Surrogate-model predictions

Calculations on a hafnium vacancy next to a cadmium-on-hafnium substitution (V_Hf–Cd_Hf) in HfZrO4 [Pc, No. 7] (long-range-ordered alloy) with surrogate HSE yield a binding energy Eb for neutral defects (positive if bound) of 1.25 eV.
With ML-HSE, we obtain for Cl on N's site next to O on N's site in Si2N2O [Cmc21] a binding energy Eb for neutral defects (positive if bound) of 0.92 eV.
With ML-estimated HSE, we obtain for interstitial chromium next to an arsenic-on-gallium antisite (Cr_i–As_Ga) in GaAs a binding energy Eb for Fermi level at the valence band maximum (positive if bound) of -0.31 eV.
Calculations on a sodium-on-silicon substitution next to a carbon-on-silicon antisite (Na_Si–C_Si) in 4H-SiC [P63mc, No. 186] with ML-HSE yield a binding energy Eb for (C_Si-Na_Si)′′ formed from C_Si^{×} + Na_Si′′ (positive if bound) of 0.78 eV.
Calculations on interstitial manganese next to a carbon vacancy (Mn_i–V_C) in diamond (C) with ML-predicted HSE yield a binding energy Eb for Fermi level in the middle of the gap (positive if bound) of 7.51 eV.
Calculations on a tungsten-on-hafnium substitution next to a bromine-on-oxygen substitution (W_Hf–Br_O) in HfO2 [Pca21, No. 29] with surrogate HSE yield a binding energy Eb for (Br_O-W_Hf)^{•••} formed from Br_O^{•} + W_Hf^{••} (positive if bound) of 0.05 eV.
With surrogate HSE, we obtain for a fluorine vacancy next to a titanium-on-calcium substitution (V_F–Ti_Ca) in CaF2 [Fm-3m, No. 225] a binding energy Eb for (Ti_Ca-V_F)^{••} formed from Ti_Ca^{•} + V_F^{•} (positive if bound) of -0.2 eV.
Calculations on interstitial carbon next to a germanium-on-boron substitution (C_i–Ge_B) in cubic BN with ML-predicted HSE yield a binding energy Eb for neutral defects (positive if bound) of 3.13 eV.
With ML-HSE, we obtain for interstitial copper next to a lithium-on-gallium substitution (Cu_i–Li_Ga) in monoclinic Ga2O3 a binding energy Eb for (Li_Ga-Cu_i)^{×} formed from Li_Ga′′ + Cu_i^{••} (positive if bound) of 2.83 eV.
Calculations on a tin-on-aluminum substitution next to a beryllium-on-aluminum substitution (Sn_Al–Be_Al) in alpha-Al2O3 [R-3c, No. 167] with ML-predicted HSE yield a binding energy Eb for neutral defects (positive if bound) of 5.53 eV.
Calculations on a selenium-on-phosphorus substitution next to a germanium-on-gallium substitution (Se_P–Ge_Ga) in GaP with ML-HSE yield a binding energy Eb for neutral defects (positive if bound) of 0.04 eV.
Calculations on interstitial vanadium next to interstitial fluorine in Si with ML-HSE yield a binding energy Eb for neutral defects (positive if bound) of 1.82 eV.
Calculations on Mg on Hf's site next to a vacancy of Hf in HfSiO4 [I41/amd] with surrogate HSE yield a binding energy Eb for neutral defects (positive if bound) of 1.44 eV.
With ML-predicted HSE, we obtain for interstitial iron next to a nitrogen-on-oxygen substitution (Fe_i–N_O) in α-quartz SiO2 a binding energy Eb for neutral defects (positive if bound) of 2.68 eV.
With ML-estimated HSE, we obtain for a tungsten-on-gallium substitution next to a phosphorus-on-nitrogen substitution (W_Ga–P_N) in GaN a binding energy Eb for (P_N-W_Ga)^{•} formed from P_N^{×} + W_Ga^{•} (positive if bound) of 0.45 eV.
With ML-HSE, we obtain for interstitial oxygen next to a gallium-on-molybdenum substitution (O_i–Ga_Mo) in 2H-MoS2 a binding energy Eb for (Ga_Mo-O_i)^{×} formed from Ga_Mo^{×} + O_i^{×} (positive if bound) of 0.34 eV.